Machine-learning estimates for materials that may not exist (not first-principles results):

Within ML-r²SCAN+D3, amorphous Ge9Si27Se42S22 (remark: a learned potential made the glass) is found to have an energy of formation of -0.4 eV/atom.

Nb/In site exchange in In7NbN8 in Fm-3m, no. 225 (charge: 0) was studied in ML-r²SCAN, where its swap energy ΔE_swap for two nearby atoms equals 0.1 eV.

Ti(0001) on an Al-terminated γ-LiAlO2-structured LiAlO2(101) substrate was studied in ML-r²SCAN+rVV10 (remark: this method failed a lab check), where its work of separation W_sep equals 2.7 J/m^2.

Within ML-r²SCAN, CaTh4(AsO4)6 in C2, no. 5 is found to have a ΔH_f of -2.5 eV/atom.

Within ML-r²SCAN+rVV10, two-layer Nb2AgS4 (remark: this method failed a lab check) is found to have an ideal work of separation of 0.41 J/m^2.

Within an ML model of a learned potential, amorphous Ge24Si10Se33Te33 is found to have a mass per unit volume of 4.4 g/cm3.

the monoclinic YNbO4(22-1)/trigonal SiO2(01-11) interface was studied in ML-r²SCAN+rVV10 with HSE06 band edges, where its barrier height for holes going from YNbO4 to SiO2 equals 0.7 eV.

cubic FeNi3(110)/trigonal BaSb2O6(11-20) was studied in ML-r²SCAN+rVV10 (remark: this method failed a lab check), where its work of separation W_sep equals 2.5 J/m^2.

Within ML-r²SCAN with HSE06's shift, amorphous 47.8SrO·41.1SiO2·11.1B2O3 (remark: a learned potential made the glass; this method failed a lab check) is found to have an estimated E_g (Tauc) of 6.1 eV.

Within ML-HSE, BeGaAlGeN4 in Pc, no. 7 is found to have an estimated electronic band gap of 4.8 eV.

The (101) surface of Sr3In2N2 in P21/m was studied in ML-r²SCAN, where its electron work function equals 2.8 eV.

Ca5P2OSe in Cmc21 was studied in ML-r²SCAN+rVV10, where its average electron effective mass equals 0.5 m₀.

Mg2AlBi2 in R-3c, no. 167 was studied in ML-r²SCAN, where its shear modulus G equals 14 GPa.

Within ML-r²SCAN+rVV10, Sr3Al3Si6Bi7I2 in R3m, no. 160 is found to have a plasma energy of 1.3 eV.

Within ML-r²SCAN, amorphous Si59C26O15 (mass density 2.610 g cm⁻³) (remark: a learned potential made the glass) is found to have a zero-frequency dielectric constant of 14.

fcc Cu(100)/monoclinic Cu2GeSe3(010) was studied in ML-r²SCAN+rVV10 (remark: this method failed a lab check), where its work of separation W_sep equals 1.7 J/m^2.

the MnCrNbO6 (0001) surface in P312, no. 149 was studied in ML-r²SCAN, where its surface formation energy equals 1.2 J/m^2.

NaB3O5 in C2, no. 5 was studied in ML-r²SCAN (remark: without LO-TO splitting), where its highest-frequency Γ mode without LO–TO splitting equals 1490 cm-1.

CaSb15Ru12O48 in P1, no. 1 was studied in ML-r²SCAN, where its estimated electronic band gap equals 0.0 eV.

Within an ML model of a dielectric-dependent hybrid + spin-orbit coupling, the La0.5Bi0.5ScO3/PbSnO3 heterojunction, strained to La0.5Bi0.5Ga0.75In0.25O3 (001) (remark: this method failed a lab check) is found to have a barrier height for electrons going from La0.5Bi0.5ScO3 to PbSnO3 of -0.9 eV.

LiPb2IO6 in P2_1/c, no. 14 was studied in ML-r²SCAN, where its estimated electronic band gap equals 3.5 eV.

the Sn3Mn7 (100) surface in Immm, no. 71 was studied in ML-r²SCAN, where its electron work function equals 4.2 eV.

amorphous Ge11As34Sb22Te33 was studied in ML-r²SCAN+rVV10 (remark: a learned potential made the glass), where its Young's modulus of elasticity equals 26 GPa.

a hexagonal Ru(10-10)/kesterite-type Cu2ZnSnS4(100) stack was studied in ML-r²SCAN+rVV10 with HSE06 band edges (remark: this method failed a lab check), where its n-type Schottky barrier equals 0.6 eV.

Within ML-r²SCAN, Ge2OF5 in C2/m, no. 12 is found to have an average electron effective mass of 0.7 m₀.

the In0.8125Al0.1875As0.875Sb0.125/Al0.0625Ga0.9375Sb heterojunction, strained to InP (110) was studied in ML-HSE06 + spin-orbit coupling (remark: this method failed a lab check), where its barrier height for electrons going from In0.8125Al0.1875As0.875Sb0.125 to Al0.0625Ga0.9375Sb equals 0.6 eV.

Within ML-r²SCAN+rVV10, CsNH2 in P1, no. 1 (T/K = 300) is found to have an isotopically pure κ_ph of 1.2 W m-1 K-1.

Within ML-r²SCAN+rVV10, amorphous Si0.66Al0.34O0.732N0.732 (remark: a learned potential made the glass) is found to have a formation energy E_f of -2.0 eV/atom.

Within ML-r²SCAN, Ca2La3Y4Si9O6 in P6_3/mcm, no. 193 is found to have a ΔH_f of -2.0 eV/atom.

Within ML-r²SCAN with HSE06's shift, amorphous Hf0.93Ti0.07O0.979N0.68 (remark: a learned potential made the glass; this method failed a lab check) is found to have an estimated E_g (Tauc) of 3.2 eV.

the Ti2Cr3Si (0001) surface in P6_3/mmc, no. 194 was studied in ML-r²SCAN, where its surface formation energy equals 2.8 J/m^2.

the interface between amorphous Zr0.7Ta0.3O2.15 and InP was studied in ML-r²SCAN with hybrid band edges (remark: a learned potential made the glass; this method failed a lab check), where its barrier height for electrons going from InP to Zr0.7Ta0.3O2.15 equals 2.0 eV.